Q: What does ML-r2SCAN shifted to the HSE06 gap give for rhombohedral K2Cd(CO3)2 (space group R-3m)?
A: The RI at 589 nm (along c) is 1.51.

Task: estimate the ML-r2SCAN+rVV10 result for trigonal KSrAsCl6 (space group P312).
Answer: predicted direct band gap with SOC 3.71 eV